Within ML-r2SCAN+rVV10, SnB10As6S7 in Pc is found to have a formation energy per atom of -0.28 eV per atom.

LuSeS in P21 was studied in ML-r²SCAN, where its formation energy per atom equals -1.82 eV per atom.

MgRh3Co2 in P4/mmm was studied in ML-r²SCAN, where its formation energy per atom equals -0.18 eV per atom.

Within ML-r2SCAN+rVV10, Cd5Y2Se4Br2O3 in P4/mmm is found to have a formation energy per atom of -1.67 eV per atom.

Al3NiGeN5 in P-421m was studied in ML-r²SCAN, where its formation energy per atom equals -0.99 eV per atom.

Pd2Si2S5 in P-1 was studied in ML-r2SCAN+rVV10, where its formation energy per atom equals -0.59 eV per atom.

Within ML-r2SCAN+rVV10, Si36H26S4 in P-1 is found to have a formation energy per atom of -0.03 eV per atom.

Within ML-r2SCAN+rVV10, C14H12S2 in Pmma is found to have a formation energy per atom of 0.04 eV per atom.